# A fitted model's guesses for known or invented materials

C16H28CoCl10O10 (P-1, triclinic) | ML-r2SCAN+rVV10 | magnetic moment: 0.037 μB per atom